Estimates, from a fitted model

Columns: ML-estimated bandgap [eV]; ML-estimated melting point [K]; ML-estimated thermal conductivity [W/(m K)]; ML-estimated modulus of rigidity [gigapascals]
KIn0.6Sc0.4O2 | 4.25 1800 3.50 57
ErCuS3 | 1.57 1300 1.64 29
CdS0.5O0.5F0.06 | 2.11 1500 3.78 21
InSb0.99P0.01 | 0.17 800 9.1 22
ZnH4C2S6 | 3.06 520 1.55 7.6
SrAgBiSe3 | 0.90 1100 0.438 21
LiAlSe1.2S0.8 | 4.21 1300 4.43 21
Na0.25K0.75AsSe2 | 1.93 700 0.80 9
CoH9Sr1.8Ca1.2N6 | 2.51 880 1.93 25
MoSe1.05Te0.95 | 1.18 1400 15.0 33
Cu0.272Ag0.048Cr2Se3 | 0.77 1400 1.85 30
TbTlSe2 | 1.45 1600 1.08 23
LiSb3Pb0.94Sr0.06S6 | 1.56 860 0.68 16
Ba0.8Sr0.2BrI | 5.21 990 0.52 12
Bi2Nd0.57Gd0.43O4Cl | 2.29 1400 1.64 36
NaTl4OF9 | 3.42 880 0.76 19